Surrogate-model predictions

Crystal  Symmetry  System  Method  Remark  Result
4H-SiC  -  V_Si vacancy next to a Cu interstitial  ML-predicted HSE06  shallow levels aren't counted  (-2/-3) level measured from the valence band maximum 2.92 eV
anatase TiO2  I41/amd  C in place of one O atom beside a Be_Ti substitution  ML-estimated HSE06  shallow levels aren't counted  (+4/+2) level measured from the valence band maximum 2.71 eV
hexagonal La2O3  -  substitutional Te on the O sublattice paired with Zr substituting for La  ML-predicted HSE06  -  binding energy, neutral complex from neutral partners 0.91 eV
HfO2  Pca21  interstitial H atom directly beside one P atom in place of a host O atom  surrogate HSE06  -  E_B (neutral) 3.94 eV
rutile SnO2  -  N at an O site beside N at an O site  ML-estimated HSE06  -  stabilization energy of the pair in N_O(0) + N_O(+2) → N_O–N_O(+2) 2.69 eV
GeO2  P42/mnm  mobile interstitial Co with charge +2, rutile  ML-r2SCAN  -  hopping barrier for long-range diffusion 0.6 eV
hexagonal BN  -  B on N's site next to Zn on B's site  estimated HSE06  -  binding energy for B_N(+1) + Zn_B(+1) → B_N–Zn_B(+2) 4.14 eV
quartz (SiO2)  P3221  Se substituting for O and the Cu_i defect side by side  surrogate HSE06  -  pair binding energy at total charge +2 0.13 eV
zinc-blende CdTe  -  nearest-neighbour pair of a vacant Te site and a single Br atom replacing Te  ML-HSE06  -  binding energy (positive if they attract) (Br_Te(+1) + v_Te(+2) → Br_Te–v_Te(+3)) -0.38 eV
zinc-blende SiGe  -  Ge_Si substitutional defect immediately neighbouring As substituting for Si, an ordered alloy  ML-HSE06  -  binding energy (positive if they attract) (Fermi level at the conduction band's bottom) -0.01 eV
monoclinic ZrO2  -  single Sn atom replacing Zr with the Re_Zr substitutional defect as its nearest neighbour  ML-predicted HSE06  shallow levels aren't counted  location of ε(+3/+2) above the valence band edge 2.23 eV
Cu2O  Pn-3m  C migration by the interstitial mechanism, cuprite, charge -2  ML-estimated HSE06  -  kinetic barrier to long-range diffusion 1.36 eV
bixbyite Sc2O3  -  Fe on Sc's site next to Si on O's site  estimated HSE06  -  pair binding energy (Fe_Sc(0) + Si_O(+1) → Fe_Sc–Si_O(+1)) 2.64 eV
α-Al2O3  -  nearest-neighbour pair of substitutional Ga on the Al site and the Sn_Al substitutional defect  ML-estimated HSE06  -  stabilization energy of the pair in Ga_Al(0) + Sn_Al(-1) → Ga_Al–Sn_Al(-1) 0.14 eV
zinc-blende InP  F-43m  vacancy on the P sublattice as a nearest neighbour of an extra Ni atom between lattice sites  ML-HSE06  shallow levels aren't counted  transition level above valence band (+1/0) 0.99 eV
bulk 2H-WSe2  -  mobile interstitial Cu in the +1 charge state  ML-predicted r2SCAN  -  migration barrier 0.62 eV